C3 Re1 Tc2 (#155), (10$\bar{1}$4) surface plane | ML-r²SCAN | surface energy 3.5 J/m2
Al4 Ga8 Ru2 Sn1 Zn4 (#166) | ML-r²SCAN | estimated band gap 0.0 eV
Yb on a diamond(111) substrate | ML-r²SCAN | interface energy 2.7 J/m²
Ti3C2 (P-3m1), (10-10) surface | ML-r²SCAN | work function 3.5 eV